Learned estimates of DFT results.

ML-r²SCAN+rVV10 predicts that a neutral S vacancy defect in monoclinic KBaSbS₄ (No. 11) (S-rich limit) has a formation enthalpy of 0.8 eV. ML-r²SCAN+rVV10 predicts that tetragonal LiIn₄Ag₃S₈ (No. 122) has a predicted band gap Eg of 1.1 eV. ML-r²SCAN predicts that LiCuGeO3 (Cc) has a high-frequency dielectric constant ε∞ (r2SCAN) of 4.0. ML-r²SCAN+rVV10 gives Ga(010) on Ti-ended TiB2(0001) (aluminium diboride structure) (remark: this method failed a lab check) an interfacial work of separation of 3.8 J/m^2.